Surrogate-model predictions

* Fm-3m GeTe(100) on P-3m1 CaMg2Sb2(0001): ML-estimated r2SCAN+rVV10 interface separation energy 0.7 J m-2
* cubic NiMnSb(110)/cubic YP(100): ML-estimated r2SCAN+rVV10 interface separation energy 1.4 J m-2
* hexagonal BN(0001)/tetragonal Zr3GeO8(001): ML-estimated r2SCAN+rVV10 interface separation energy 0.4 J m-2
* monoclinic Pt3Si(11-1)/orthorhombic TlF(100): ML-estimated r2SCAN+rVV10 (remark: this method failed a lab check: work of separation) interface separation energy 0.8 J m-2
* C15 LuIr2(111)/orthorhombic GdAlO3(110): ML-estimated r2SCAN+rVV10 (remark: this method failed a lab check: work of separation) interface separation energy 2.2 J m-2
* I4/mmm Sm2O2Te(101) on Fm-3m ThO2(111): ML-estimated r2SCAN+rVV10 interface separation energy 0.9 J m-2
* rock-salt ThP(100)/rhombohedral Ni3S2(01-12): ML-estimated r2SCAN+rVV10 interface separation energy 2.8 J m-2
* hexagonal NbSe2(0001)/hexagonal PtSn(10-11): ML-estimated r2SCAN+rVV10 interface separation energy 1.2 J m-2
* CrB-type NiB(010)/monoclinic Ga4GeO8(001): ML-estimated r2SCAN+rVV10 (remark: this method failed a lab check: work of separation) interface separation energy 1.4 J m-2
* rutile RuO2(100)/tetragonal MoO2(100): ML-estimated r2SCAN+rVV10 interface separation energy 0.8 J m-2
* fcc Pt(111)/trigonal La2O2Se(0001): ML-estimated r2SCAN+rVV10 (remark: this method failed a lab check: work of separation) interface separation energy 1.4 J m-2
* orthorhombic K2S3(010)/cubic KBr(100): ML-estimated r2SCAN+rVV10 interface separation energy 0.3 J m-2
* cubic FeNi3(111)/trigonal Ta2C(0001): ML-estimated r2SCAN+rVV10 interface separation energy 5.3 J m-2
* Cmcm ScSi(111) on R-3m RbDyO2(10-14): ML-estimated r2SCAN+rVV10 (remark: this method failed a lab check: work of separation) interface separation energy 1 J m-2
* β′-TaRu(101)/orthorhombic TiSi(001): ML-estimated r2SCAN+rVV10 interface separation energy 3.7 J m-2
* cubic ScPt3(100)/α-W(100): ML-estimated r2SCAN+rVV10 interface separation energy 5.2 J m-2